Approximate values from a learned model (not first-principles results):

At the ML-r²SCAN with hybrid band edges level, 1L tungsten disulfide with an amorphous SrO₀.₈₆N₀.₁ overlayer (remark: a learned potential made the glass; this method failed a lab check) shows a conduction band discontinuity (insulator minus the semiconductor) of 1.86 eV.
According to ML-r²SCAN with hybrid band edges, amorphous Zr2Nb2O9 on Si3Ge (remark: a learned potential made the glass; this method failed a lab check) has a conduction band discontinuity (insulator minus the semiconductor) of 0.63 eV.
According to ML-r²SCAN with hybrid band edges, gallium nitride with an amorphous La₀.₆Zr₀.₄O₁.₇ overlayer (remark: a learned potential made the glass; this method failed a lab check) has a conduction band discontinuity (insulator minus the semiconductor) of 1.72 eV.
At the ML-r²SCAN with hybrid band edges level, amorphous Ta0.7Zr0.3O2.35 on 4H-SiC (remark: a learned potential made the glass; this method failed a lab check) shows a conduction band discontinuity (insulator minus the semiconductor) of 0.34 eV.
According to ML-r²SCAN with hybrid band edges, gallium nitride with an amorphous Al₀.₉Zn₀.₁O₁.₄₅ overlayer (remark: a learned potential made the glass; this method failed a lab check) has a conduction band discontinuity (insulator minus the semiconductor) of 2.27 eV.
According to ML-r²SCAN with hybrid band edges, 1L tungsten disulfide with an amorphous Ta₀.₉Ga₀.₁O₂.₄ overlayer (remark: a learned potential made the glass; this method failed a lab check) has a conduction band discontinuity (insulator minus the semiconductor) of 0.69 eV.
According to ML-r²SCAN with hybrid band edges, amorphous Sr0.9Sc0.1O1.05 on 4H-SiC (remark: a learned potential made the glass; this method failed a lab check) has a conduction band discontinuity (insulator minus the semiconductor) of -0.59 eV.
At the ML-r²SCAN with hybrid band edges level, InGaP₂ with an amorphous Si₀.₆Hf₀.₄O₁.₄₅N₀.₃₆ overlayer (remark: a learned potential made the glass; this method failed a lab check) shows a conduction band discontinuity (insulator minus the semiconductor) of 2.63 eV.
According to ML-r²SCAN with hybrid band edges, amorphous CaSiO3 on SiGe (remark: a learned potential made the glass; this method failed a lab check) has a conduction band discontinuity (insulator minus the semiconductor) of 2.68 eV.
According to ML-r²SCAN with hybrid band edges, silicon with an amorphous Nb₀.₉Si₀.₁O₂.₄₅ overlayer (remark: a learned potential made the glass; this method failed a lab check) has a conduction band discontinuity (insulator minus the semiconductor) of 0.20 eV.
According to ML-r²SCAN with hybrid band edges, amorphous Ga0.5Si0.5O1.27N0.32 on GaAs (remark: a learned potential made the glass; this method failed a lab check) has a conduction band discontinuity (insulator minus the semiconductor) of 1.39 eV.
At the ML-r²SCAN with hybrid band edges level, silicon with an amorphous Hf₀.₉Tm₀.₁O₁.₄₂N₀.₃₅ overlayer (remark: a learned potential made the glass; this method failed a lab check; 4f levels left out) shows a conduction band discontinuity (insulator minus the semiconductor) of 1.22 eV.